Estimates from a network trained on simulations.

Q: What does ML-r²SCAN give for amorphous Al48Si33Sr19 oxide (remark: a learned potential made the glass)?
A: The estimated band gap including tail states is 4.29 eV.

Task: estimate the ML-r2SCAN+U result for BaMg₄Ni₃O₁₀Si (space group C2/m).
Answer: elastic shear modulus 91 GPa

Q: What does ML-HSE give for InS₈Sr₂ (space group C2/m)?
A: The estimated E_gap is 1.88 eV.

Task: estimate the ML-r²SCAN result for KRbSeO3 (space group P-1).
Answer: me* 1.88 m₀

Task: estimate the ML-r2SCAN with HSE06 band edges result for O_{Br} in BrCuO₂Ra₂ (space group R-3m) (in the growth limit that most favours this defect) (remark: further charges may be stable).
Answer: formation energy ΔEf with the Fermi level at the center of the bandgap 1.47 eV

Q: What does ML-r²SCAN give for Pt3Mg on amorphous ZrO2 (remark: a learned potential made the glass)?
A: The work of adhesion Wad for rigid separation is 2.23 J m-2.

Q: What does ML-r2SCAN+rVV10 give for I41md NbAs(001) on Pa-3 CoS2(100) (remark: this method failed a lab check)?
A: The work of separation per unit area is 3.27 J m-2.

Q: What does ML-r²SCAN give for Ga₂N₃Ti₅ (space group R-3m)?
A: The elastic shear modulus is 128 GPa.

Task: estimate the ML-r²SCAN result for a LiNpO₅Sr(001) slab (space group C2/c) (from the bulk band edges).
Answer: ionization potential 5.46 eV

Q: What does ML-r2SCAN+rVV10 give for an Ag₃Se₄V(100) slab (space group P-43m) (from the bulk band edges)?
A: The ionization potential is 4.42 eV.

Q: What does ML-r2SCAN+rVV10 with HSE06 band edges give for As_{S} in Cd₃S₂Se (space group Fdd2) (remark: further charges may be stable)?
A: The (0/1-) thermodynamic transition level above the valence band edge is 0.90 eV.

Task: estimate the ML-r2SCAN with HSE06 band edges result for Sᵢ in As₃Mg₂PSi₂ (space group C2) (in the growth limit that most favours this defect) (remark: further charges may be stable).
Answer: formation energy ΔEf with the Fermi level at the center of the bandgap 2.62 eV

Q: What does ML-r2SCAN with HSE06 band edges give for Hf3Si2 on β-Ga2O3(-201) (remark: this method failed a lab check)?
A: The n-type Schottky barrier height is -0.23 eV.

Q: What does ML-GGA-PBEsol give for B₁₀Be₆C₅Ni (space group P4/mmm)?
A: The ΔEf is -0.04 eV per atom.

Task: estimate the ML-r2SCAN+rVV10 result for the Pb(111)/monolayer α-In₂Se₃ (tetrahedral In down) junction.
Answer: work of adhesion W_adh for rigid separation 0.33 J m-2

Task: estimate the ML-r²SCAN result for LiMgScTe3 (space group Cm).
Answer: estimated E_gap 1.25 eV

Q: What does ML-r2SCAN+rVV10 give for FeP₄Si₄ (space group P1)?
A: The hole effective mass is 2.24 m₀.

Q: What does ML-r²SCAN give for a Be₂C₂N₆PtZn(111) slab (space group P-1)?
A: The ionization potential is 5.42 eV.

Task: estimate the ML-r²SCAN result for the (111) surface of AlRhGa2 (space group Cmcm).
Answer: surface formation energy 1.15 J m-2

Q: What does ML-r2SCAN+rVV10 give for PdSi(011) on a GeSb₂Te₄(0001) substrate (remark: this method failed a lab check)?
A: The work of separation per unit area is 0.68 J m-2.

Q: What does ML-r2SCAN+rVV10 with HSE06 band edges give for a film of cubic GeTe(100) on As₂Te₃(100)?
A: The valence band offset (GeTe relative to As₂Te₃) is 0.68 eV.

Q: What does ML-r²SCAN give for Ba₂Ga₃Ge₈Sn₂₁Sr₁₄ (space group P4mm)?
A: The ΔEf is -0.57 eV per atom.

Task: estimate the ML-HSE result for amorphous Si21Se79 (remark: a learned potential made the glass).
Answer: estimated band gap excluding tail states 2.61 eV

Task: estimate the ML-HSE06 with spin-orbit coupling where it matters, averaged at 300 K, over all directions result for Cr₂MnS₂Se₂ (space group F-43m).
Answer: HSE06 mean hole effective mass mh* 1.53 m₀

Q: What does ML-r2SCAN+rVV10 give for a Ge₂S₄W(0001) slab (space group P6₃/mmc)?
A: The ionization potential is 5.21 eV.

Q: What does ML-r²SCAN give for Ba6SrCa2Al6O18 (space group R-3m)?
A: The elastic shear modulus is 52 GPa.

Q: What does ML-r²SCAN give for Co₃NRu (space group Pm-3m)?
A: The ħω_p (r²SCAN) is 3.72 eV.

Q: What does ML-r²SCAN give for neutral V_{S} in CdCuGaS₃ (space group C222₁) (under sulfur-rich conditions)?
A: The formation energy E_f is 2.72 eV.

Task: estimate the ML-r²SCAN result for a neutral Na vacancy in NaY2InS4 (space group R-3m) (Na-rich).
Answer: formation energy E_f 2.77 eV

Q: What does ML-r²SCAN give for BiMnPd₆ (space group P4/mmm)?
A: The estimated E_gap is 0.00 eV.

Q: What does ML-r2SCAN with HSE06 band edges give for Li_{Sr} in Ga₂O₈Si₂Sr feldspar (in the growth limit that most favours this defect) (remark: further charges may be stable)?
A: The formation energy ΔEf with the Fermi level at the center of the bandgap is 1.40 eV.

Q: What does ML-r2SCAN+rVV10 give for Fe(110) in contact with Sn-terminated SrSnO₃(010) (orthorhombic perovskite structure) (remark: this method failed a lab check)?
A: The interface separation energy is 2.49 J m-2.